Estimates, from a fitted model

ML-estimated volume per atom [Å³]
SrLa2Ga2O7 | 13.1
Co21B6Te2 | 10.4
ZnH4C6N2Cl2 | 13.1
CsTiI3 [P6_3/mmc] | 40
Mg3CuBrN2F6 | 14.0
KBC4CsF9 | 15.3
LaPtP | 21
Sc2Te3O12 | 12.0
Ga2Al2Bi2O9 | 12.3
EuSc2Al4O10 | 10.4
CoSiN2 | 10.0
PrGa3B4O12 | 9.8
Sm0.08La1.92SeO2 | 20
EuAu2 | 23
Lu2GaF9 | 13.1
CrCuPt2 | 13.8
ReF3 | 14.5
In2Bi2H16C4S7N2 | 14.3
NaScV2H2O8 | 12.0
MnAsFO3 | 13.0
SiTeO | 25
ZnH8N4I2 | 12.8
Rb2LiCoO4 | 16.6
YTeHO5 | 11.4
NaP2O4 | 13.8
GaFeB2O6 | 8.9
Nb3Tl2Cl9 | 25
KInO2 | 14.3
TaNi4.36Sb0.64 | 12.7
Li2.55Ag0.45MoHO4 | 10.3
Hf5Ti3Cu3S19 | 19.7
NaAl3As2H4O12 [P2_1/c] | 9.7